Estimates for ideal, clean interfaces

1. gallium phosphide (100) [F-43m] deposited on lithium cobalt oxide (10-14) [R-3m]: surrogate r2SCAN+rVV10 work of separation 1.16 J/m²
2. CsS(011) [Immm] deposited on bismuth tantalate (010) [Pnna]: surrogate r2SCAN+rVV10 work of separation 0.69 J/m²
3. Nb3Se4(10-10) [P63/m] deposited on hafnium tritelluride (001) [P21/m]: surrogate r2SCAN+rVV10 work of separation 0.99 J/m²
4. calcium zirconate (010) [Pnma] deposited on lithium hydroxide (001) [P4/nmm]: surrogate r2SCAN+rVV10 work of separation 0.88 J/m²
5. AlTi4N3(0001) [P63/mmc] deposited on gadolinium aluminate (110) [Pnma]: surrogate r2SCAN+rVV10 (remark: this method failed a lab check: work of separation) work of separation 2.38 J/m²
6. platinum(111) [Fm-3m] deposited on YNi2(111) [Fd-3m]: surrogate r2SCAN+rVV10 work of separation 4.66 J/m²
7. tungsten mononitride (10-10) [P-6m2] deposited on tantalum nitride (10-11) [P-62m]: surrogate r2SCAN+rVV10 work of separation 2.34 J/m²
8. platinum(110) [Fm-3m] deposited on indium phosphate (001) [Cmcm]: surrogate r2SCAN+rVV10 (remark: this method failed a lab check: work of separation) work of separation 1.71 J/m²
9. dysprosium oxytelluride (103) [I4/mmm] deposited on germanium(110) [Fd-3m]: surrogate r2SCAN+rVV10 work of separation 1.02 J/m²
10. Ti2AlN(0001) [P63/mmc] deposited on nickel phosphorus trisulfide (001) [C2/m]: surrogate r2SCAN+rVV10 (remark: this method failed a lab check: work of separation) work of separation 3.3 J/m²
11. TiP2S6(110) [Fdd2] deposited on hafnium germanate (001) [I41/a]: surrogate r2SCAN+rVV10 work of separation 0.3 J/m²
12. iridium(110) [Fm-3m] deposited on CaTi2O4(021) [Cmcm]: surrogate r2SCAN+rVV10 work of separation 4.44 J/m²
13. Pd3Sn(110) [Pm-3m] deposited on InGaAs2(001) [P-4m2] [zincblende (100)]: surrogate r2SCAN+rVV10 (remark: this method failed a lab check: work of separation) work of separation 1.99 J/m²
14. calcium tungstate (112) [I41/a] deposited on gallium selenide (0001) [P-6m2]: surrogate r2SCAN+rVV10 work of separation 0.25 J/m²
15. δ-MoN-type molybdenum mononitride (10−10) covered by titanium aluminide (101): surrogate r2SCAN+rVV10 (remark: this method has passed no lab check, and failed one on pairs that react) work of separation 3.42 J/m²
16. Gd2BiO2(001) [I4/mmm] deposited on nickel disilicide (111) [Fm-3m]: surrogate r2SCAN+rVV10 work of separation 2.41 J/m²
17. niobium phosphide (001) [I41md] deposited on copper antimony disulfide (100) [Pnma]: surrogate r2SCAN+rVV10 (remark: this method failed a lab check: work of separation) work of separation 3.09 J/m²
18. Ni3Ge(111) [Pm-3m] deposited on iron rhodium (111) [Pm-3m]: surrogate r2SCAN+rVV10 work of separation 3.36 J/m²
19. ruthenium(0001) [P63/mmc] deposited on tantalum diantimonide (10-1) [C2/m]: surrogate r2SCAN+rVV10 work of separation 2.58 J/m²
20. ruthenium dioxide (100) [P42/mnm] deposited on zinc telluride (110) [F-43m]: surrogate r2SCAN+rVV10 (remark: this method failed a lab check: work of separation) work of separation 0.91 J/m²
21. P63/mmc Re(0001) on Imm2 Cu2GeTe3(101): surrogate r2SCAN+rVV10 work of separation 2.44 J/m²
22. ZrNi3(10-11) [P63/mmc] deposited on diplatinum silicide (100) [I4/mmm]: surrogate r2SCAN+rVV10 work of separation 3.86 J/m²
23. P6/mmm ThNi2(10-10) on P-3m1 Sm2O2Se(01-11): surrogate r2SCAN+rVV10 (remark: this method failed a lab check: work of separation) work of separation 2.04 J/m²
24. FeNi3(100) [Pm-3m] deposited on lanthanum vanadate (001) [P21/c]: surrogate r2SCAN+rVV10 (remark: this method failed a lab check: work of separation) work of separation 1.54 J/m²
25. CuMnAs(001) [P4/nmm] deposited on Na2PtO2(011) [Immm]: surrogate r2SCAN+rVV10 (remark: this method failed a lab check: work of separation) work of separation 0.86 J/m²
26. nickel(111) [Fm-3m] deposited on TiRe(111) [Pm-3m]: surrogate r2SCAN+rVV10 work of separation 4.75 J/m²
27. HfIr3(100) [Pm-3m] deposited on Zr3Ge(100) [P42/n]: surrogate r2SCAN+rVV10 work of separation 5.43 J/m²
28. I4/mcm Cr5B3(101) on R-3c LaCuO3(01-12): surrogate r2SCAN+rVV10 work of separation 5.7 J/m²
29. I4/mmm Mn2Au(103) on I41md NbAs(101): surrogate r2SCAN+rVV10 work of separation 2.8 J/m²
30. niobium tetratelluride (110) [P4/mcc] deposited on thallium hexachloroplatinate (110) [Fm-3m]: surrogate r2SCAN+rVV10 (remark: this method failed a lab check: work of separation) work of separation 0.44 J/m²
31. titanium monosilicide (110) [Pnma] deposited on Sr3GeO(100) [Pnma]: surrogate r2SCAN+rVV10 (remark: this method failed a lab check: work of separation) work of separation 1.65 J/m²
32. YPt2(100) [Fd-3m] deposited on silicon ditelluride (01-11) [P-3m1]: surrogate r2SCAN+rVV10 work of separation 2.25 J/m²